A fitted model's guesses for possibly hypothetical materials (not first-principles results):

Q: What does ML-r²SCAN give for crystalline HfNbC2 on amorphous Al2O3 (remark: a learned potential made the glass; this method failed a lab check)?
A: The eWF is 3.9 eV.

Q: What does ML-r²SCAN give for a-HfO2 covered by Ta3Cd (remark: a learned potential made the glass; this method failed a lab check)?
A: The eWF is 3.7 eV.

Task: estimate the ML-r²SCAN result for a-HfO2 covered by AlW, interfacial oxygen 7 nm⁻² (remark: a learned potential made the glass; this method failed a lab check).
Answer: eWF 3.8 eV

Q: What does ML-r²SCAN give for a-HfO2 covered by crystalline NbAlN2 (remark: a learned potential made the glass; this method failed a lab check)?
A: The eWF is 3.9 eV.

Q: What does ML-r²SCAN give for a-ZrO2 covered by crystalline Ru3Ir (remark: a learned potential made the glass; this method failed a lab check)?
A: The eWF is 4.7 eV.

Q: What does ML-r²SCAN give for a-Al2O3 covered by crystalline Zr3WN4 (remark: a learned potential made the glass; this method failed a lab check)?
A: The eWF is 4.5 eV.

Task: estimate the ML-r²SCAN result for a-ZrO2 covered by crystalline HfZrN2 (remark: a learned potential made the glass; this method failed a lab check).
Answer: eWF 3.6 eV

Task: estimate the ML-r²SCAN result for a-ZrO2 covered by ReSi, interfacial oxygen 7 nm⁻² (remark: a learned potential made the glass; this method failed a lab check).
Answer: eWF 4.2 eV

Q: What does ML-r²SCAN give for a-HfO2 covered by crystalline V3WN4 (remark: a learned potential made the glass; this method failed a lab check)?
A: The eWF is 3.9 eV.

Q: What does ML-r²SCAN give for crystalline W3YN4 on amorphous HfO2 with 7 O/nm² between them (remark: a learned potential made the glass; this method failed a lab check)?
A: The eWF is 4.5 eV.

Task: estimate the ML-r²SCAN result for a-Al2O3 covered by crystalline Ti3WN4 (remark: a learned potential made the glass; this method failed a lab check).
Answer: eWF 3.4 eV

Task: estimate the ML-r²SCAN result for a-Al2O3 covered by Pb3Bi (remark: a learned potential made the glass; this method failed a lab check).
Answer: eWF 4.1 eV

Q: What does ML-r²SCAN give for a-SiO2 covered by crystalline Hf3ZrN4 (remark: a learned potential made the glass; this method failed a lab check)?
A: The eWF is 4.7 eV.

Q: What does ML-r²SCAN give for a-HfO2 covered by crystalline Ag3Ti, interfacial oxygen 2 nm⁻² (remark: a learned potential made the glass; this method failed a lab check)?
A: The eWF is 4.2 eV.

Q: What does ML-r²SCAN give for Pt3La on amorphous Al2O3 with 2 O/nm² between them (remark: a learned potential made the glass; this method failed a lab check)?
A: The eWF is 4.5 eV.

Q: What does ML-r²SCAN give for a-ZrO2 covered by Tc3Ni, interfacial oxygen 7 nm⁻² (remark: a learned potential made the glass; this method failed a lab check)?
A: The eWF is 5.0 eV.